Estimated by a model fitted to DFT

ML-r2SCAN gives Se_int in the +2 charge state in BN (space group P63/mmc) (hexagonal) a migration barrier of 0.37 eV. estimated r2SCAN gives Te_N with a neighbouring V_N in charge state 0 in Si2N2O (orthorhombic) a migration energy of 4.56 eV. ML-predicted HSE06 gives Sr(Zn) diffusing via V(Zn) [-2] in ZnSe (zinc-blende) a kinetic barrier to long-range diffusion of 1.79 eV. surrogate r2SCAN predicts that the +3 state of Lu(i) in Cu2O (space group Pn-3m) (cuprite) has an activation energy for migration of 1.03 eV.